A fitted model's guesses for known or invented materials (not simulated directly)

At the ML-r2SCAN with HSE06 band edges level, As on O's site in La2WO6 [P212121] (in the growth that favours it most) (remark: further charges may be stable) shows a formation energy with the Fermi level at midgap of 1.64 eV.